Estimated by a model fitted to DFT

compound; functional; work of separation [J/m2]
MoC (101̄0) [P6̄m2]/LaRh (111) [Cmcm] stack; ML-r2SCAN+rVV10; 3.43
CuAl₂ (211) [I4/mcm]/Pd₁₆S₇ (110) [I4̄3m] stack; ML-r2SCAN+rVV10; 3.45
ZnGa₂S₄ (100) [I4̄]/SrSb₂O₆ (101̄2) [P3̄1m] stack; ML-r2SCAN+rVV10; 0.98
Pt (100) [Fm3̄m]/YCu₅ (101̄0) [P6/mmm] stack; ML-r2SCAN+rVV10; 4.94